Machine-learning estimates, not calculations

{"compound": "HfZrO4", "space_group": "Pc", "system": "Mn_Zr substitutional defect immediately neighbouring Mg at a site normally held by Zr, an ordered alloy", "method": "estimated HSE06", "remark": "shallow levels aren't counted", "transition level above valence band (0/-1) [eV]": 1.23}
{"compound": "Si", "space_group": "Fd-3m", "system": "interstitially diffusing Cr in charge state +1, diamond-cubic", "method": "ML-HSE06", "migration barrier [eV]": 0.79}